Rb9Sc2Sb3Au2S16 in Ibam; ML-r2SCAN (remark: without LO-TO splitting); highest optical phonon frequency at Γ: 421 cm^-1
amorphous B54C31H15 at 2.203 g/cm³; ML-r2SCAN+rVV10 (remark: a learned potential made the glass); Young's modulus of elasticity: 263 GPa
La2MnGe3Sb4 in P-4m2; ML-r2SCAN; formation energy: -0.52 eV per atom
Ba4GeBr4 in C2/m, (20-1) facet, from the bulk band edges; ML-HSE06; valence band maximum below the vacuum level: 3.00 eV
BiSF in Pnma; ML-r2SCAN and r2SCAN+rVV10; static dielectric constant κ: 79
iron-hafnium-aluminum glass (53 at.% Fe, 28 at.% Hf and 19 at.% Al); ML-r2SCAN (remark: a learned potential made the glass; the modulus is about 15% above a fully relaxed glass's); Young's modulus of elasticity: 118 GPa
NaRhSiO4 in P2_1/m, temperature: 300; ML-r2SCAN; mean κ_lat at 300 K with no phonon–isotope scattering (r2SCAN phonon BTE): 12.0 W/m-K
amorphous ITO (Sn:In = 61:39); ML-r2SCAN (remark: a learned potential made the glass); static relative permittivity εr: 15.3